Neural-network predictions (not first-principles results)

Calculations on monolayer SnSe on TaSe2 with ML-r2SCAN+rVV10 yield a work per unit area to rigidly separate the interface of 0.42 J m⁻². Calculations on SrTh2Mg4SnTe14 [R-3] with ML-r2SCAN+rVV10 yield an average LTC at room temperature excluding isotope scattering, from r2SCAN Boltzmann transport calculations of 0.55 W/m·K. With ML-r2SCAN+rVV10, we obtain for a neutral oxygen-site vacancy in Na2InO [R-3m] (O-rich regime) a formation energy of 4.76 eV. Calculations on amorphous HfO2-In2O3-ZrO2-Ga2O3 (molar ratio 48.8:15.6:26.2:9.4) with ML-r2SCAN+rVV10 (remark: a learned potential made the glass) yield an elastic modulus (E) of 128 GPa.